Surrogate-model predictions

| compound | case | functional | binding energy (attraction positive) for Be_Ce(+1) + Sc_Ce(-1) → Be_Ce–Sc_Ce(0) [eV] |
|---|---|---|---|
| fluorite CeO2 | Be on Ce's site next to Sc on Ce's site | ML-estimated HSE06 | 0.85 |